* BaCa$_{3}$S$_{16}$Sn$_{8}$ [P-1, #2]: ML-HSE06 predicted band-gap energy 1.57 eV
* hexagonal MoC(10-10)/hexagonal MoSe$_{2}$(0001) interface, fit 2: ML-r²SCAN+rVV10 (remark: this method failed a lab check) work of separation per unit area 0.46 J m⁻²
* melt-quenched amorphous strontium silicon zirconium yttrium oxynitride (Si/(Sr+Si+Zr+Y) = 0.27, Zr/(Sr+Si+Zr+Y) = 0.2, Y/(Sr+Si+Zr+Y) = 0.15, N/(N+O) = 0.49): ML-r²SCAN+rVV10 (remark: a learned potential made the glass) energy of formation from the elements -2.40 eV/atom
* BaMg$_{2}$Zn$_{6}$ [Immm, #71]: ML-r²SCAN modulus of rigidity (G) 20.9 GPa
* Ti$_{3}$Ca/amorphous Al$_{2}$O$_{3}$ gate stack: ML-r²SCAN (remark: a learned potential made the glass) unrelaxed W$_{sep}$ 2.90 J m⁻²
* F$_{8}$FeNa$_{5}$ [I-4, #82]: ML-r²SCAN static k value 7.6
* Sr3MnAg4As6 [P-31m]: ML-PBEsol predicted band-gap energy 0.00 eV
* Ga$_{4}$O$_{8}$Si [C2/m, #12], N$_{O}$ center: ML-r²SCAN with HSE06 band edges (remark: further charges may be stable) (1-/0) level relative to the valence band maximum 1.85 eV
* BaO$_{3}$Sr$_{2}$ [P-3m1, #164], Li$_{Sr}$ center: ML-r²SCAN with HSE06 band edges (remark: further charges may be stable) (0/1+) level relative to the valence band maximum 0.53 eV
* CuPd(110) on top of Hf-terminated SrHfO$_{3}$(101): ML-r²SCAN+rVV10 (remark: this method failed a lab check) interface separation energy 1.49 J m⁻²
* amorphous S66La29Ti5 oxide: ML-r²SCAN (remark: a learned potential made the glass) predicted band gap including tail states 3.47 eV
* Na(110) on top of SnO2-terminated BaSnO$_{3}$(001): ML-r²SCAN+rVV10 with HSE06 band edges n-SBH -0.74 eV
* LiNbO3 [R3c], Li on Nb's site, in the growth that favours it most: ML-r²SCAN with HSE06 band edges (remark: further charges may be stable) E$_{form}$ (E$_{F}$ at midgap) 3.07 eV
* B2 TiTc(110)/CsCl-type TbZn(110) interface: ML-r²SCAN+rVV10 (remark: this method failed a lab check) work of separation per unit area 3.52 J m⁻²
* Y2TiCu3NiSb4 [P1]: ML-r²SCAN ħω_p 1.41 eV
* melt-quenched amorphous Y$_{0.91}$Si$_{0.09}$O$_{1.54}$: ML-r²SCAN+rVV10 (remark: a learned potential made the glass) energy of formation from the elements -3.76 eV/atom